However they are worded, all statements below give machine-learned estimates of the named method's results, not calculations or measurements. Some random noise has been added.

For the work of separation (relaxed, with the impurity staying on whichever surface gives the lower energy) for an overlayer of Ir(111) on Ta2O5(111) (B-type pentoxide type) with nitrogen at an areal density of 10.0 nm^-2 at the buried interface (remark: not checked against measurements), the surrogate DFT (r2SCAN) value is 0.58 J/m2.
The surrogate DFT (r2SCAN) functional places the relaxed separation work (lower of the values for leaving the impurity on the film or on the substrate) for Pt(001) in contact with SiO2(101) (α-cristobalite structure) across an interface containing a sheet density of 4.1e14 hydrogen atoms per cm² (remark: not checked against measurements) at 0.06 J/m2.
Note on Ni(111) on Si3N4(0001) (α-silicon nitride structure) with 7.7e14 hydrogen atoms per square centimetre trapped beneath the film (remark: not checked against measurements): relaxed film-substrate work of separation with surrogate DFT (r2SCAN) is about 1.41 J/m2.
Using surrogate r2SCAN+rVV10, we find that the relaxed interfacial work of separation for Cu(001) on V-terminated V2AlC(0001) (211 MAX type) with 0.62 ML of fluorine where the two meet (remark: this method has passed no lab check, and failed one on pairs that react) is 0.8 J/m2.
In the surrogate r2SCAN+rVV10 description of an interface holding 7.0e14 silicon atoms per square centimetre between Cu(001) and Al2O3(11-20) (corundum structure) (remark: this method failed a lab check: a work of adhesion's change between two substrates), the relaxed separation energy per unit area is 1.6 J/m2.
Entry for NiAl(110) deposited over 8.7 atoms of titanium per square nanometre on LaScO3(100) (orthorhombic perovskite type) (remark: not checked against measurements): surrogate DFT (r2SCAN) relaxed work of separation (cost per unit area of detaching the film, with the impurity on the more favourable face) = about 1.59 J/m2.
Estimated relaxed work of separation for Pt(111)/YF3(010) (β-YF3 type) with chromium at an areal density of 4.5 nm^-2 between film and substrate (remark: not checked against measurements) (surrogate DFT (r2SCAN)): about 0.2 J/m2.
Property: film-substrate work of separation (including relaxation, with the impurity remaining on the surface where it is more stable); system: Au(001) deposited over carbon impurities at 1.1e15 cm⁻² on Si-terminated CoSi(111) (FeSi type) (remark: not checked against measurements); surrogate DFT (r2SCAN) value: 0.59 J/m2.
The relaxed adhesion energy (work per area to split the interface, minimized over which surface keeps the impurity) obtained with surrogate DFT (r2SCAN) for IrO2(110) (rutile type) coated with Ag(111), with 12.2 atoms of oxygen per square nanometre at the boundary (remark: not checked against measurements) is about 1.2 J/m2.
Going by surrogate r2SCAN+rVV10, the separation energy per unit area (after relaxation, impurity kept on the side that minimizes the energy) for Ru(0001)/MoO3(100) (molybdite type) with 8.7 atoms of nitrogen per square nanometre between film and substrate (remark: this method failed a lab check: a work of adhesion's change between two substrates) should be 0.3 J/m2.
With surrogate r2SCAN+rVV10, the interfacial work of separation for Sr(111) bonded to W-terminated WC(0001) (tungsten carbide type) with hydrogen at 1.71 monolayer coverage in between (remark: this method has passed no lab check, and failed one on pairs that react) is about 1.64 J/m2.
The surrogate r2SCAN+rVV10 prediction for the work of separation after relaxation of Sn(100) on Co-terminated CoSi(111) (FeSi type) with a sheet density of 9.0e14 aluminum atoms per cm² between them (remark: this method has passed no lab check, and failed one on pairs that react) is 1.62 J/m2.
